Rough figures, taken from calculations and perturbed at random.

In this work, the association energy for EF at the VBM (positive means attraction) for the H(i)-N(Te) complex in sphalerite zinc telluride at the approximate DFT-HSE06 level is about 2.28 eV.
For the Si(B)-S(N) complex in BN (boron nitride) (F-43m, no. 216), approximate DFT-HSE06 gives the association energy for (S(N)-Si(B))⁺¹ formed from S(N)⁺¹ + Si(B)⁰ (positive means attraction) as about -0.77 eV.
The table lists the approximate DFT-HSE06 association energy for (Ga(Zn)-N(O))⁰ formed from Ga(Zn)⁺¹ + N(O)⁻¹ (positive means attraction) for the N(O)-Ga(Zn) complex in wurtzite zinc monoxide (P6_3mc, no. 186) as about 0.77 eV.
For the association energy for (Cl(O)-Na(Zn))⁰ formed from Cl(O)⁺¹ + Na(Zn)⁻¹ (positive means attraction) for the Na(Zn)-Cl(O) complex in wurtzite zinc monoxide (P6_3mc, no. 186) (remark: a level of Na_Zn may be missing), the approximate PBE0 value is about 0.26 eV.
Our approximate DFT-r2SCAN estimate of the association energy for (B(Be)-H(i))⁰ formed from B(Be)⁺¹ + H(i)⁻¹ (positive means attraction) for the H(i)-B(Be) complex in wurtzite beryllium monoxide is 1.2 eV.
Turning to the Vac(O)-N(O) complex in InGaZnO4 (indium gallium zinc oxide) (P2/m, no. 10, ordered alloy phase) (remark: N_O–v_O(+6) may not be converged; N_O(+4) may not be converged), the approximate DFT-HSE06 association energy for (N(O)-Vac(O))⁺⁶ formed from N(O)⁺⁴ + Vac(O)⁺² (positive means attraction) amounts to about -1.85 eV.
In the case of the Ta(Mo)-C(S) complex in molybdenite (moly disulfide) (P6_3/mmc, no. 194), the association energy for (C(S)-Ta(Mo))⁻² formed from C(S)⁻¹ + Ta(Mo)⁻¹ (positive means attraction) from approximate DFT-r2SCAN is about -0.6 eV.
As for the Vac(Mg)-Li(Mg) complex in periclase (magnesium monoxide), the association energy for EF at the CBM (positive means attraction) with approximate DFT-HSE06 comes out at about -0.7 eV.
Evaluating the association energy for Fermi level at the host's own trapped hole's level (positive means attraction) for the H(i)-La(Hf) complex in o-hafnium(IV) oxide (Pca2_1, no. 29) (remark: the host may rearrange around La_Hf–H_i(+2); the host may rearrange around La_Hf(+2)) with approximate DFT-HSE06 gives -0.24 eV.
Result for the Hf(Si)-B(Si) complex in beta-trisilicon tetranitride (remark: some electrons of B_Si–Hf_Si(-3) may be the host's own; some electrons of Hf_Si(-2) may be the host's own), approximate DFT-r2SCAN level, association energy for (B(Si)-Hf(Si))⁻³ formed from B(Si)⁻¹ + Hf(Si)⁻² (positive means attraction): about -0.4 eV.
Modelling the Vac(Al)-C(N) complex in wurtzite aluminium nitride (P6_3mc, no. 186) (remark: C_N–v_Al(+5) can rearrange into a lower defect; C_N–v_Al(+5) may not be converged; C_N–v_Al can rearrange into a lower defect; C_N(+4) may not be converged; v_Al can rearrange into a lower defect) with approximate DFT-HSE06, one finds that the association energy for (C(N)-Vac(Al))⁺⁵ formed from C(N)⁺⁴ + Vac(Al)⁺¹ (positive means attraction) is 6.9 eV.
As for Mg on Al's site next to Zn on Al's site in wurtzite AlN (P63mc), the association energy for (Mg(Al)-Zn(Al))⁻² formed from Mg(Al)⁻¹ + Zn(Al)⁻¹ (positive means attraction) with approximate PBE0 comes out at about -0.13 eV.
Question: For the Zn(Ga)-Mg(Ga) complex in wurtzite gallium mononitride, what is the association energy for (Mg(Ga)-Zn(Ga))⁻¹ formed from Mg(Ga)⁻¹ + Zn(Ga)⁰ (positive means attraction) in approximate DFT-HSE06? Answer: 0.1 eV.
The approximate DFT-r2SCAN data give the association energy for (Zr(Hf)-Cu(i))⁺² formed from Zr(Hf)⁰ + Cu(i)⁺² (positive means attraction) for the Cu(i)-Zr(Hf) complex in monoclinic hafnium(IV) oxide as about -0.06 eV.
Within the approximate DFT-r2SCAN approximation, the association energy for (C(Ge)-C(Ge))⁰ formed from C(Ge)⁰ + C(Ge)⁰ (positive means attraction) for the C(Ge)-C(Ge) complex in diamond-cubic germanium takes the value -0.99 eV.
As for the Fe(Ga)-C(O) complex in β-gallium sesquioxide, the association energy for (C(O)-Fe(Ga))⁻² formed from C(O)⁻¹ + Fe(Ga)⁻¹ (positive means attraction) with approximate PBE0 comes out at -0.2 eV.
The approximate PBE0 association energy for (Be(Ga)-Zr(Ga))⁺¹ formed from Be(Ga)⁰ + Zr(Ga)⁺¹ (positive means attraction) for the Zr(Ga)-Be(Ga) complex in β-gallium sesquioxide is 0.22 eV.
